Machine-learning estimates, not calculations

With estimated r2SCAN+rVV10, we obtain for TiN (100) [Fm3̄m] on a NbB₂ (101̄1) [P6/mmm] substrate a work of separation of 1.8 J m-2.
Calculations on Ru (101̄0) [P6₃/mmc] on a B₆O (101̄1) [R3̄m] substrate with estimated r2SCAN+rVV10 (remark: this method failed a lab check: work of separation) yield a work of separation of 3.9 J m-2.
With estimated r2SCAN+rVV10, we obtain for AuZn (111) [Pm3̄m] on an ErMg (110) [Pm3̄m] substrate a work of separation of 3 J m-2.
Calculations on CaBr₂ (110) [Pnnm] on a BaF₂ (110) [Fm3̄m] substrate with estimated r2SCAN+rVV10 yield a work of separation of 0.5 J m-2.
With estimated r2SCAN+rVV10, we obtain for InGaO₃ (0001) [P6₃/mmc] on a ScAl₃N₄ (010) [Cm] [wurtzite (11-20)] substrate a work of separation of 2.9 J m-2.
With estimated r2SCAN+rVV10, we obtain for YH₂ (110) [Fm3̄m] on a Cs₂SnCl₆ (110) [Fm3̄m] substrate (remark: this method failed a lab check: work of separation) a work of separation of 1.4 J m-2.
Calculations on ZrAl₃ (101) [I4/mmm] on an InGaP₂ (100) [P4̄m2] [zincblende (110)] substrate with estimated r2SCAN+rVV10 (remark: this method failed a lab check: work of separation) yield a work of separation of 1.8 J m-2.
With estimated r2SCAN+rVV10, we obtain for LaZn₅ (0001) [P6/mmm] on a NbTe₂ (201̄) [C2/m] substrate a work of separation of 1.2 J m-2.
With estimated r2SCAN+rVV10, we obtain for Fm-3m HfN(100) on Fd-3m LiGa(111) a work of separation of 1.2 J m-2.
With estimated r2SCAN+rVV10, we obtain for 4H SiC (0001)A on a MnPS₃ (001) [C2/m] substrate a work of separation of 1.4 J m-2.
Calculations on TaB (111) [Cmcm] on a HfSi₂ (001) [Cmcm] substrate with estimated r2SCAN+rVV10 yield a work of separation of 3.8 J m-2.
Calculations on Pm-3m LuMg(111) on P-3m1 HfTe2(0001) with estimated r2SCAN+rVV10 yield a work of separation of 1.4 J m-2.
With estimated r2SCAN+rVV10, we obtain for PrB₆ (111) [Pm3̄m] on a NiSb₂ (010) [Pnnm] substrate a work of separation of 0.9 J m-2.
With estimated r2SCAN+rVV10, we obtain for Fm-3m Cu(110) on P42/mnm Ti2N(111) a work of separation of 3.2 J m-2.
Calculations on BaMoO₃ (100) [Pm3̄m] on a NbRuSb (100) [F4̄3m] substrate with estimated r2SCAN+rVV10 (remark: this method failed a lab check: work of separation) yield a work of separation of 1.7 J m-2.
With estimated r2SCAN+rVV10, we obtain for Cr₃Si (100) [Pm3̄n] on a TiRu (110) [Pm3̄m] substrate a work of separation of 4.7 J m-2.
With estimated r2SCAN+rVV10, we obtain for WC (101̄0) [P6̄m2] on a NdS₂ (100) [P2₁/c] substrate (remark: this method failed a lab check: work of separation) a work of separation of 1.6 J m-2.
With estimated r2SCAN+rVV10, we obtain for the rock salt-structured NaCl (001)/Pb (001) interface (remark: this method failed a lab check: a work of adhesion's change between two substrates) a work of separation of 0.2 J m-2.
Calculations on Sn (110) [I4₁/amd] on a Ti₃Al (0001) [P6₃/mmc] substrate with estimated r2SCAN+rVV10 yield a work of separation of 2.6 J m-2.
With estimated r2SCAN+rVV10, we obtain for YIr₂ (111) [Fd3̄m] on a Ti₈C₅ (0001) [R3̄m] substrate a work of separation of 4.1 J m-2.
With estimated r2SCAN+rVV10, we obtain for Tb₂O₂Te (103) [I4/mmm] on a DyCl₃ (010) [Cmcm] substrate a work of separation of 0.8 J m-2.
Calculations on NbN (100) [Fm3̄m] on a LaMg (110) [Pm3̄m] substrate with estimated r2SCAN+rVV10 yield a work of separation of 2 J m-2.
Calculations on NbN (100) [Fm3̄m] on a FeAl₃Si₂ (100) [Pbcn] substrate with estimated r2SCAN+rVV10 yield a work of separation of 1.8 J m-2.
With estimated r2SCAN+rVV10, we obtain for HfB₂ (0001) [P6/mmm] on a NaTmS₂ (101̄4) [R3̄m] substrate (remark: this method failed a lab check: work of separation) a work of separation of 2.2 J m-2.